Machine-learning estimates, not calculations

4H-carborundum (P63mc, no. 186), Y_Si-Mo_Si complex | ML-estimated HSE06 (remark: shallow levels aren't counted) | (+/0) charge transition level below the CBM 1.91 eV
indium gallium zinc oxide (P2/m, no. 10), Mg_In-Fe_Zn complex, long-range-ordered alloy | ML-estimated HSE06 | binding energy Eb ((Fe_Zn-Mg_In)^+ from Fe_Zn^+ + Mg_In^0, isolated defects minus complex) 0.31 eV
cuprite red copper oxide (Pn-3m, no. 224), diffusion of interstitial palladium, 3+ charge state | ML-predicted HSE06 | migration barrier 0.82 eV
zinc monoselenide, Si_Zn-Cl_Se complex | surrogate HSE06 | binding energy Eb ((Cl_Se-Si_Zn)^3+ from Cl_Se^+ + Si_Zn^2+, isolated defects minus complex) -1.01 eV
β-trisilicon tetranitride, C_i-Na_Si complex | ML-predicted HSE06 | binding energy Eb (Fermi energy at the valence band edge, isolated defects minus complex) 2.23 eV
zinc-blende GaAs (F-43m), O on As's site next to W on Ga's site | ML-estimated HSE06 (remark: shallow levels aren't counted) | (0/−) charge transition level above the VBM 1.3 eV
zinc-blende SiGe (F-43m), Na on Si's site next to O on Si's site, an ordered alloy | ML-estimated HSE06 | binding energy Eb ((Na_Si-O_Si)^0 from Na_Si^- + O_Si^+, isolated defects minus complex) 1.82 eV
alpha-aluminum(III) oxide (R-3c, no. 167), Sn_Al-Sb_Al complex | ML-estimated HSE06 | binding energy Eb (neutral pair from neutral constituents, isolated defects minus complex) 0.48 eV